These calculated values have been blurred a little, so none is exact

- α-quartz silica, C replacing Si next to an O-site vacancy: approximate DFT-HSE06 (remark: some electrons of C_Si–v_O(-3) may be the host's own; C_Si–v_O(-3) may not be converged) transition level ε(-2/-3) measured from the VBM 7.83 eV
- zircon-type hafnium silicate, Al replacing Si next to a Si-on-Hf antisite defect: approximate DFT-HSE06 (remark: Al_Si–Si_Hf can rearrange into a lower defect) transition level ε(0/-1) measured from the VBM 1.23 eV
- diamond-cubic Ge in Fd-3m, C on Ge's site next to a vacancy of Ge: approximate DFT-HSE06 transition level ε(-1/-2) measured from the VBM -0.05 eV
- monoclinic hafnia in P2$_1$/c, no. 14, Si replacing Hf next to Y replacing Hf: approximate DFT-HSE06 transition level ε(0/-1) measured from the VBM 0.85 eV
- zinc-blende SiGe in F-43m, no. 216, Si-site vacancy next to a H interstitial defect, an ordered alloy: approximate DFT-HSE06 transition level ε(0/-1) measured from the VBM 0.37 eV
- α-aluminum oxide in R-3c, no. 167, La replacing Al next to a Cu interstitial defect: approximate DFT-HSE06 (remark: La_Al–Cu_i(+4) may not be converged) transition level ε(+4/+3) measured from the VBM -0.37 eV
- m-zirconium dioxide, Si replacing Zr: approximate DFT-HSE06 transition level ε(+1/0) measured from the VBM 0.35 eV
- zirconium silicate in I4$_1$/amd, no. 141, Al replacing Si next to an O-site vacancy: approximate DFT-HSE06 transition level ε(+2/+1) measured from the VBM 0.89 eV
- IGZO in P2/m, no. 10, indium–oxygen divacancy, an ordered alloy: approximate DFT-HSE06 (remark: the host may rearrange around v_In–v_O(+2); a lower state of v_In–v_O(+2) may be missing) transition level ε(+2/0) measured from the VBM 0.47 eV
- sinoite (disilicon dinitride oxide), F replacing O next to a Si-site vacancy: approximate DFT-HSE06 (remark: the host may rearrange around F_O–v_Si(0)) transition level ε(0/-1) measured from the VBM 2.36 eV
- hexagonal lanthana, Sr replacing La: approximate DFT-HSE06 (remark: the host may rearrange around Sr_La(+1)) transition level ε(+1/0) measured from the VBM -0.22 eV
- HZO in Pc, no. 7, N replacing O, an ordered alloy: approximate DFT-HSE06 (remark: the host may rearrange around N_O(+7); N_O(+7) may not be converged; the host may rearrange around N_O(+5); N_O(+5) may not be converged) transition level ε(+7/+5) measured from the VBM 0.59 eV
- h-boron nitride, O replacing N next to O replacing N: approximate DFT-HSE06 transition level ε(0/-1) measured from the VBM 4.96 eV
- 2H-MoS2 in P63/mmc, F on S's site next to W on Mo's site: approximate DFT-HSE06 transition level ε(+1/0) measured from the VBM 0.4 eV
- cubic yttria, oxygen–yttrium divacancy: approximate DFT-HSE06 transition level ε(-2/-3) measured from the VBM 5.7 eV
- zinc-blende ZnS in F-43m, Na on Zn's site next to Na on Zn's site: approximate DFT-HSE06 transition level ε(0/-2) measured from the VBM 0.96 eV
- 2H-aluminum nitride, O replacing N next to Ti replacing Al: approximate DFT-HSE06 transition level ε(+2/+1) measured from the VBM 2.87 eV
- beta-gallium(III) oxide in C2/m, no. 12, S replacing O next to Ti replacing Ga: approximate DFT-HSE06 transition level ε(+3/+1) measured from the VBM 0.79 eV
- α-gallium nitride, B replacing Ga next to F replacing N: approximate DFT-HSE06 transition level ε(+2/0) measured from the VBM 2.21 eV
- zinc-blende indium phosphide in F-43m, no. 216, P-on-In antisite defect next to an In-site vacancy: approximate DFT-HSE06 (remark: P_In–v_In can rearrange into a lower defect) transition level ε(0/-1) measured from the VBM 0.72 eV
- bixbyite indium(III) oxide, N replacing O next to a F interstitial defect: approximate DFT-HSE06 (remark: N_O–F_i(+4) can rearrange into a lower defect; N_O–F_i(+4) may not be converged; N_O–F_i(+3) can rearrange into a lower defect; N_O–F_i(+3) is lower with its parts further apart; N_O–F_i can rearrange into a lower defect) transition level ε(+4/+3) measured from the VBM 1.18 eV
- C in Fd-3m, C vacancy: approximate DFT-HSE06 transition level ε(+1/0) measured from the VBM 0.67 eV
- B4 zinc oxide, S replacing O: approximate DFT-HSE06 (remark: the host may rearrange around S_O(+2)) transition level ε(+2/0) measured from the VBM 0.06 eV
- rutile tin dioxide, Zn replacing Sn next to Zn replacing Sn: approximate DFT-HSE06 (remark: the host may rearrange around Zn_Sn–Zn_Sn(-2)) transition level ε(-2/-3) measured from the VBM 2.16 eV